Machine-learning estimates, not calculations

cubic diamond (C), complex formed by a substitutional boron atom and an interstitial sodium atom by ML-estimated HSE06 -> pairing energy (positive means attraction) for n-type limit, EF = Ec 1.25 eV
hexagonal GeO2, complex formed by a sulfur-for-oxygen substitution and a silicon-for-germanium substitution by ML-estimated HSE06 -> pairing energy (positive means attraction) for Fermi level at the host's own trapped hole's level -0.08 eV
cubic ZnS, complex formed by a bromine-for-sulfur substitution and an iron-for-zinc substitution by ML-predicted HSE06 -> pairing energy (positive means attraction) for Br_S[+1] + Fe_Zn[-1] ⇌ (Br_S-Fe_Zn)[0] 0.85 eV
InGaZnO4 (P2/m), complex formed by an interstitial cobalt atom and an interstitial lithium atom, an ordered alloy by estimated HSE06 -> pairing energy (positive means attraction) for Co_i[+1] + Li_i[+1] ⇌ (Co_i-Li_i)[+2] -0.21 eV
monoclinic HfO2, complex formed by a potassium-for-hafnium substitution and a tungsten-for-hafnium substitution by ML-HSE06 -> pairing energy (positive means attraction) for neutral defects 4.76 eV
θ-Al2O3 (C2/m), Hf on Al's site next to Sc on Al's site by surrogate HSE06 -> pairing energy (positive means attraction) for Hf_Al[+1] + Sc_Al[0] ⇌ (Hf_Al-Sc_Al)[+1] 0.08 eV
beta-Ga2O3, complex formed by a molybdenum-for-gallium substitution and a native gallium interstitial by surrogate HSE06 -> pairing energy (positive means attraction) for Mo_Ga[+1] + Ga_i[+3] ⇌ (Mo_Ga-Ga_i)[+4] -0.78 eV
GaAs, complex formed by a strontium-for-gallium substitution and an interstitial potassium atom by estimated HSE06 -> pairing energy (positive means attraction) for Sr_Ga[-1] + K_i[+1] ⇌ (Sr_Ga-K_i)[0] 0.48 eV
alpha-quartz SiO2 (P3221), Ag on Si's site next to As on O's site by surrogate HSE06 -> pairing energy (positive means attraction) for EF = Ev + Eg/2 4.4 eV
zinc blende Si0.5Ge0.5 (F-43m), complex formed by a nitrogen-for-silicon substitution and a native germanium interstitial, an ordered alloy by ML-HSE06 -> pairing energy (positive means attraction) for N_Si[0] + Ge_i[+1] ⇌ (N_Si-Ge_i)[+1] 2.22 eV
wurtzite BeO (P63mc), Ga on O's site next to interstitial Fe by ML-HSE06 -> pairing energy (positive means attraction) for Ga_O[0] + Fe_i[+1] ⇌ (Ga_O-Fe_i)[+1] 3.15 eV
hafnon (HfSiO4), complex formed by an oxygen monovacancy and an interstitial copper atom by surrogate HSE06 -> pairing energy (positive means attraction) for V_O[-1] + Cu_i[-1] ⇌ (V_O-Cu_i)[-2] 2.47 eV
2H-WS2, complex formed by an oxygen-for-sulfur substitution and a selenium-for-sulfur substitution by estimated HSE06 -> pairing energy (positive means attraction) for O_S[0] + Se_S[0] ⇌ (O_S-Se_S)[0] 0.01 eV
zinc blende BN, complex formed by a magnesium-for-boron substitution and an interstitial sodium atom by estimated HSE06 -> pairing energy (positive means attraction) for p-type limit, EF = Ev 0.8 eV
2H-WSe2 (P6_3/mmc), complex formed by a chlorine-for-selenium substitution and a magnesium-for-tungsten substitution by surrogate HSE06 -> pairing energy (positive means attraction) for Cl_Se[+1] + Mg_W[-1] ⇌ (Cl_Se-Mg_W)[0] 1.45 eV
hexagonal La2O3, complex formed by a sodium-for-lanthanum substitution and a zinc-for-lanthanum substitution by estimated HSE06 -> pairing energy (positive means attraction) for neutral defects 0.8 eV
zinc-blende ZnSe (F-43m), Sn on Zn's site next to a vacancy of Zn by ML-estimated HSE06 -> pairing energy (positive means attraction) for neutral defects 3.58 eV
wurtzite GaN (P63mc), Br on N's site next to interstitial Ga by ML-HSE06 -> pairing energy (positive means attraction) for Br_N[0] + Ga_i[+1] + e⁻ ⇌ (Br_N-Ga_i)[0] 0.5 eV
GaP, complex formed by an interstitial copper atom and an interstitial hydrogen atom by surrogate HSE06 -> pairing energy (positive means attraction) for Cu_i[+1] + H_i[-1] ⇌ (Cu_i-H_i)[0] 1.16 eV
Si, complex formed by a substitutional palladium atom and an interstitial nickel atom by ML-estimated HSE06 -> pairing energy (positive means attraction) for n-type limit, EF = Ec 0.53 eV
ordered Hf0.5Zr0.5O2 (Pc), complex formed by a beryllium-for-hafnium substitution and oxygen on the hafnium site, an ordered alloy by surrogate HSE06 -> pairing energy (positive means attraction) for Be_Hf[-2] + O_Hf[-2] ⇌ (Be_Hf-O_Hf)[-4] 0.3 eV
Ge, complex formed by a substitutional antimony atom and an interstitial iron atom by estimated HSE06 -> pairing energy (positive means attraction) for neutral defects 0.02 eV
zinc-blende CdTe (F-43m), B on Cd's site next to interstitial N by ML-HSE06 -> pairing energy (positive means attraction) for B_Cd[+1] + N_i[0] ⇌ (B_Cd-N_i)[+1] 0.62 eV
4H-SiC (P63mc), Ni on Si's site next to interstitial Cu by estimated HSE06 -> pairing energy (positive means attraction) for Ni_Si[0] + Cu_i[+1] ⇌ (Ni_Si-Cu_i)[+1] 0.62 eV